At the ML-r²SCAN+rVV10 with HSE06 band edges level, InTe(110) (Fm-3m) on a BiF3(100) (Pnma) substrate (remark: this method failed a lab check) shows an electron barrier of 1.30 eV. At the ML-DFT-HSE06 level, melt-quenched amorphous (MgO)0.773(Al2O3)0.227 (remark: a learned potential made the glass) shows an estimated gap with tail states of 4.57 eV. At the ML model of a dielectric-dependent hybrid+SOC level, β-Al0.25In0.5Ga1.25O3/β-Al0.75Ga1.25O3 on β-Ga2O3(001) (remark: this method failed a lab check) shows an electron barrier from the first layer into the second of 0.82 eV. At the ML-DFT-r2SCAN level, FeZn4Ca3Si6 (Immm, No. 71) shows a plasma frequency of 2.41 eV. At the ML-DFT-HSE06 level, ZrPb2O6 (Pbcn, No. 60) shows a formation energy of -1.65 eV per atom. At the ML-DFT-r2SCAN level, the (10-12) surface of ordered W0.75Mo0.25C (P63/mmc, No. 194) shows a work function of 4.69 eV. According to ML-DFT-r2SCAN, amorphous Ag44Zn37Hf19 oxide (remark: a learned potential made the glass) has a static dielectric constant of 16.2. At the ML-r²SCAN on a learned potential's paths level, Cu migration by the vacancy mechanism in Ca2Cu (Pnma) (path: the easiest) shows a migration barrier of 0.93 eV. At the ML-r²SCAN+rVV10 with HSE06 band edges level, S on P's site in Sr3AlP3 (Cmce) (remark: further charges may be stable) shows a transition level above valence band (0/-1) of 1.92 eV. According to ML-HSE06+SOC, the GaAs/In0.3125Al0.1875Ga0.5As heterojunction, strained to InP (001) (remark: this method failed a lab check) has an electron barrier from the first layer into the second of 0.04 eV. According to ML-DFT-r2SCAN, As at infinite dilution in nickel has a heat of solution from its element of -0.35 eV. At the ML-DFT-PBEsol level, Mo2Ga4Nb2BaO18 (Pc, No. 7) shows a bulk modulus of 77 GPa.